Values estimated by a neural network for possibly hypothetical materials (not simulated directly)

* YRu2Sn2B (P4/mmm): ML-DFT (r2SCAN) energy of the lowest-lying plasmon 15.7 eV
* MnCuAl$_{2}$ (P4/mmm): ML-DFT (r2SCAN) energy of the lowest-lying plasmon 17.4 eV